## monoclinic CaFeScO₄ [Pc, no. 7]
ML-r²SCAN+U results
remark: without LO-TO splitting
maximum zone-center phonon frequency (no LO-TO splitting): 688 1/cm

## amorphous La49Si33Gd18 oxynitride with 28% N
ML-HSE06 results
remark: a learned potential made the glass
estimated energy gap including band tails: 3.90 eV

## orthorhombic La₃Ni₆Pd₂Pt₂ [P2₁2₁2, no. 18]
ML-BEEF-vdW results
estimated band gap: 0.00 eV

## orthorhombic Ta₂Ti₃MnB₁₂(112) slab [Immm, no. 71]
ML-r2SCAN results
surface energy per unit area: 2.47 J/m2